These calculated values have been blurred a little, so none is exact

Within approximate DFT-HSE06, a complex of a N dopant on an O site and a Li dopant on a Mg site in MgO is found to have a binding energy (positive if they attract) (Li_Mg(-1) + N_O(+1) → Li_Mg–N_O(0)) of 0.67 eV.
A Ge vacancy in rutile GeO₂ was studied in approximate DFT-HSE06 (remark: v_Ge can rearrange into a lower defect), where its transition level above valence band (-2/-3) equals 1.64 eV.
Zn on Ga's site next to Zn on Ga's site in beta-Ga2O3 (C2/m) was studied in approximate DFT-HSE06, where its transition level above valence band (-1/-2) equals 2.41 eV.
La on Ca's site next to La on Ca's site in CaF2 (Fm-3m) was studied in approximate DFT-HSE06 (remark: the host may rearrange around La_Ca–La_Ca(-1)), where its transition level above valence band (0/-1) equals 8.38 eV.